Rough figures, taken from calculations and perturbed at random

{"formula": "HfO2", "sg": "Pca21", "case": "O monovacancy and substitutional Zr on the Hf site on neighbouring sites", "xc": "approximate HSE06", "binding energy of the neutral pair [eV]": 0.44}
{"formula": "4H-SiC", "case": "complex of substitutional N on the C sublattice and N substituting for C", "xc": "approximate HSE06", "remark": "N_C–N_C(+1) may not be converged", "+1/0 level relative to the VBM [eV]": 3.18}
{"formula": "θ-Al2O3", "case": "Hf on Al's site next to Hf on Al's site", "xc": "approximate HSE06", "binding energy (positive if they attract) (Fermi level at the valence band's top) [eV]": -0.71}
{"formula": "wurtzite GaN", "sg": "P63mc", "case": "As on N's site next to Mg on Ga's site", "xc": "approximate HSE06", "remark": "As_N–Mg_Ga(+3) has rearranged away from the named sites; As_N–Mg_Ga can rearrange into a lower defect", "binding energy (positive if they attract) (Fermi level at the valence band's top) [eV]": 2.14}
{"formula": "diamond cubic Si", "case": "V_Si defect immediately neighbouring Se at a site normally held by Si", "xc": "approximate HSE06", "transition level for 0/-1 relative to the VBM [eV]": 0.8}
{"formula": "bixbyite In2O3", "case": "C on O's site next to Ti on In's site", "xc": "approximate HSE06", "Fermi-level-dependent binding energy at the conduction band's bottom [eV]": 0.87}
{"formula": "HfZrO4", "sg": "Pc", "case": "O vacancy, an ordered alloy", "xc": "approximate HSE06", "thermodynamic charge transition level (+2/+1) from the valence band [eV]": 3.69}
{"formula": "monoclinic ZrO2", "case": "F_O–V_O complex [+3]", "xc": "approximate HSE06", "remark": "The guest and the vacancy have formal charges of one sign, so they may repel, and be kept together only by the definition", "migration enthalpy (within the (1 0 0) plane) [eV]": 1.09}